# A fitted model's guesses for known or invented materials (not simulated directly)

With ML-r2SCAN+rVV10, we obtain for bilayer CoI2 (remark: this method failed a lab check) a W$_{sep}$ of 0.217 J m-2.